ML-r²SCAN+rVV10 with HSE06 band edges gives CuZn (110) on top of 4H-structured SiC (11−20) an electron barrier height of 1.63 eV.